Approximate values: calculated results with some random noise added.

Note that the approximate r2SCAN meta-GGA energy relative to the main interface site (as an interstitial, in the interior of Si) for Cl as an interstitial at the interface of Si0.75Ge0.25 on Si(001) (1.69×10¹⁴ per cm²) (remark: the alloy is an ordered stand-in) is about 0.1 eV.
We consider N in place of Ge or Si at the interface of Si0.5Ge0.5 on Si(110) (1.19×10¹⁴ per cm²) (remark: another sort of site lies lower; the alloy is an ordered stand-in), for which the approximate r2SCAN meta-GGA energy relative to the main interface site (in place of Si, in the first atomic layer of Si) is about -0.01 eV.
In this work, the energy relative to the main interface site (in place of Si, in the interior of Si0.75Ge0.25) for Te in place of Ge or Si at the interface of Si0.75Ge0.25 on Si(110) (1.19×10¹⁴ per cm²) (remark: the alloy is an ordered stand-in) at the approximate r2SCAN meta-GGA level is about 0.09 eV.
Using approximate HSE06 hybrid DFT, we find that the energy relative to the main interface site (as an interstitial, in the interior of Si) for the copper interstitial defect at the interface formed by Si0.5Ge0.5 on the (001) face of silicon (1.69×10¹⁴ per cm²) (remark: another sort of site lies lower; the alloy is an ordered stand-in) is 0.02 eV.
Applied to the sodium interstitial defect at the interface formed by GaAs on the (001) face of germanium (1.55×10¹⁴ per cm²), approximate HSE06 hybrid DFT gives the energy relative to the main interface site (as an interstitial, in the interior of GaAs) as about 0.22 eV.
Estimated energy relative to the main interface site (in place of As, in the second atomic layer of Al0.5Ga0.5As) for substitutional Te on the As site at the Al0.5Ga0.5As/GaAs(001) interface (1.56×10¹⁴ per cm²) (approximate r2SCAN meta-GGA): 0.02 eV.
Checked the approximate r2SCAN meta-GGA energy relative to the main interface site (as an interstitial, in the interior of Si) for the copper interstitial defect at the interface formed by Si0.5Ge0.5 on the (001) face of silicon (1.69×10¹⁴ per cm²) (remark: another sort of site lies lower; the alloy is an ordered stand-in) and got about -0.05 eV.
For Pb in place of Si at the interface of GaP on Si(001) (1.69×10¹⁴ per cm²), the energy relative to the main interface site (in place of Si, in the third atomic layer of Si) expected from approximate r2SCAN meta-GGA is 0.05 eV.
